Machine-learning estimates, not calculations

We ran ML-estimated HSE06 on the La_Al-Mo_Al pair in corundum (Al2O3) and found that its binding energy, neutral complex from neutral partners is 0.28 eV.
When the nearest-neighbour configuration of one Si atom in place of a host As atom and W at a site normally held by Ga in In0.5Ga0.5As, with In and Ga in alternate (001) planes (the real alloy is mostly random) is calculated with ML-estimated HSE06, the binding energy when E_F lies at the conduction band's bottom is 0.54 eV.
We ran estimated HSE06 on the nearest-neighbour pair of a single W atom replacing Hf and the Cu interstitial in monoclinic HfO2 and found that its binding energy of the complex formed via W_Hf(+1) + Cu_i(+1) → W_Hf–Cu_i(+2) is 0.16 eV.
When phosphorus at a silicon site paired with tin at a silicon site in 4H-SiC (P63mc) is calculated with surrogate HSE06, the neutral complex dissociation energy is 0.03 eV.